Predictions of a model fitted to DFT for known or invented materials:

With ML-HSE06 on a learned potential's paths, we obtain for Ag diffusion via vacancies in Ag$_{2}$CdSiS$_{4}$ in #7 (ion charge: 1, path: the easiest) an E$_{mig}$ of 0.47 eV.